Machine-learning estimates, not calculations

PtSn (10-10) (P6_3/mmc)/Pd7Se4 (110) (P2_12_12)
functional: estimated r2SCAN+rVV10
work per unit area to separate the interface into two free surfaces: 2.01 J/m^2

PrH2 (111) (Fm-3m)/ZrH2 (101) (I4/mmm)
functional: estimated r2SCAN+rVV10
work per unit area to separate the interface into two free surfaces: 1.41 J/m^2

Nb3Au (110) (Pm-3n)/DyH2 (110) (Fm-3m)
functional: estimated r2SCAN+rVV10
work per unit area to separate the interface into two free surfaces: 2.55 J/m^2

I4/mcm CoSn2(100) on F-43m ZnSe(110)
functional: estimated r2SCAN+rVV10
remark: this method failed a lab check: work of separation
work per unit area to separate the interface into two free surfaces: 0.51 J/m^2

PrPt2 (100) (Fd-3m)/BiOF (001) (P4/nmm)
functional: estimated r2SCAN+rVV10
remark: this method failed a lab check: work of separation
work per unit area to separate the interface into two free surfaces: 1.41 J/m^2

TiSi (210) (Pnma)/AuZn (110) (Pm-3m)
functional: estimated r2SCAN+rVV10
work per unit area to separate the interface into two free surfaces: 2.22 J/m^2

I4/mmm TiH2(101) on P3221 SiO2(10-10)
functional: estimated r2SCAN+rVV10
remark: this method failed a lab check: work of separation
work per unit area to separate the interface into two free surfaces: 2.26 J/m^2

ZrS (001) (P4/nmm)/Bi2Ru2O7 (110) (Fd-3m)
functional: estimated r2SCAN+rVV10
work per unit area to separate the interface into two free surfaces: 2.12 J/m^2

Cu (001)/orthorhombic perovskite-type CaZrO3 (001)
functional: estimated r2SCAN+rVV10
remark: this method failed a lab check: a work of adhesion's change between two substrates
reversible work per unit area to separate the interface into two free surfaces: 1.14 J/m^2

P63/mcm Nb5N6(10-12) on Pnma SrHfO3(001)
functional: estimated r2SCAN+rVV10
remark: this method failed a lab check: work of separation
work per unit area to separate the interface into two free surfaces: 1.8 J/m^2

Cu3Sn (021) (Pmmn)/NdTe (100) (Fm-3m)
functional: estimated r2SCAN+rVV10
work per unit area to separate the interface into two free surfaces: 1.35 J/m^2

CsAgO (110) (I4/m)/YTaO4 (001) (P2/c)
functional: estimated r2SCAN+rVV10
work per unit area to separate the interface into two free surfaces: 0.45 J/m^2

Cu6Sn5 (001) (C2/c)/GdGaO3 (100) (Pnma)
functional: estimated r2SCAN+rVV10
remark: this method failed a lab check: work of separation
work per unit area to separate the interface into two free surfaces: 0.95 J/m^2

Co (111) (Fm-3m)/Ni2Ge (101) (Pnma)
functional: estimated r2SCAN+rVV10
work per unit area to separate the interface into two free surfaces: 3.71 J/m^2

Co (111) (Fm-3m)/TiO2 (110) (P4_2/mnm)
functional: estimated r2SCAN+rVV10
remark: this method failed a lab check: work of separation
work per unit area to separate the interface into two free surfaces: 1.29 J/m^2

Sr2ZnN2 (001) (I4/mmm)/ZnAl2Se4 (001) (I-4)
functional: estimated r2SCAN+rVV10
work per unit area to separate the interface into two free surfaces: 1.57 J/m^2

R-3m TlBiTe2(0001) on R-3m RbDyS2(0001)
functional: estimated r2SCAN+rVV10
work per unit area to separate the interface into two free surfaces: 0.51 J/m^2

Xe (110) (Fm-3m)/ZrSiO4 (100) (I4_1/amd)
functional: estimated r2SCAN+rVV10
work per unit area to separate the interface into two free surfaces: 0.2 J/m^2

MoP (0001) (P-6m2)/La10Si8O3 (10-10) (P6/mmm)
functional: estimated r2SCAN+rVV10
work per unit area to separate the interface into two free surfaces: 3.23 J/m^2

Ir (110) (Fm-3m)/ZrNi3 (0001) (P6_3/mmc)
functional: estimated r2SCAN+rVV10
work per unit area to separate the interface into two free surfaces: 5.1 J/m^2

InS (100) (Pnnm)/Sr2Ta2O7 (010) (Cmcm)
functional: estimated r2SCAN+rVV10
work per unit area to separate the interface into two free surfaces: 0.46 J/m^2

Hf (10-10) (P6_3/mmc)/MgSiN2 (010) (Pna2_1)
functional: estimated r2SCAN+rVV10
remark: this method failed a lab check: work of separation
work per unit area to separate the interface into two free surfaces: 2.76 J/m^2

Fm-3m ScSe(100) on F-43m ZnSe(100)
functional: estimated r2SCAN+rVV10
remark: this method failed a lab check: work of separation
work per unit area to separate the interface into two free surfaces: 1.06 J/m^2

I41/amd HfSiO4(101) on P-3m1 MgBr2(0001)
functional: estimated r2SCAN+rVV10
work per unit area to separate the interface into two free surfaces: 0.39 J/m^2